Learned estimates of DFT results for known or invented materials (not first-principles results).

Q: What does ML-HSE06+D3 give for tetragonal (NH₄)₈(ZrBr₅Cl)(ZrBr₆)₃ [P4mm, no. 99]?
A: The estimated band gap is 3.74 eV.

Q: What does ML-r²SCAN give for NdMo2Fe10 [Immm]?
A: The plasma frequency is 2.54 eV.